Neural-network predictions for real and hypothetical materials:

Sc$_{5}$Zn$_{6}$ (No. 191) was studied in ML-DFT-r2SCAN, where its LSPR quality factor −ε′/ε″ (λ = 633 nm) equals 0.2.
SrP4Pd (Cmmm) was studied in ML-DFT-r2SCAN, where its LSPR quality factor −ε′/ε″ (λ = 633 nm) equals 0.0.
RaMg$_{11}$Au (No. 12) was studied in ML-DFT-r2SCAN, where its LSPR quality factor −ε′/ε″ (λ = 633 nm) equals 1.3.
Zr$_{4}$Zn$_{2}$Pd (No. 123) was studied in ML-DFT-r2SCAN, where its LSPR quality factor −ε′/ε″ (λ = 633 nm) equals 0.1.